- BaMnGeS$_{4}$ [Fdd2], (110)-oriented surface, from the bulk band edges: ML-r²SCAN+rVV10 VBM depth below vacuum 5.9 eV
- C11H13N3O3 [P21]: ML-HSE06 hybrid DFT ε$_{∞}$ 2.8
- ScTaO4 [Pnc2, #30], samarium at the scandium position, at the defect's most favorable μ limit: ML-r²SCAN with HSE06 band edges (remark: further charges may be stable) midgap formation energy 0.9 eV
- tetragonal ZrH$_{2}$(101) deposited on cubic GaSb(110): ML-r²SCAN+rVV10 with HSE06 band edges (remark: this method failed a lab check) n-type Schottky barrier height 0.4 eV
- Nb9Al5V6B24As16 [P6/mmm], (10-11) surface: ML-RPBE DFT (RPBE) adsorption energy for Cl* -1.5 eV
- amorphous Ta94Zr3Al3 oxide: ML-r²SCAN+rVV10 (remark: a learned potential made the glass) mass density 7.3 g/cm^3
- YBiGaSbO$_{7}$ [Imma]: ML-r2SCAN meta-GGA conduction-band effective mass 0.7 m_e
- SrLaSi$_{2}$Ag$_{15}$Pd$_{5}$ [R-3m]: ML-r2SCAN meta-GGA bare plasma frequency ω$_{pl}$ 3.9 eV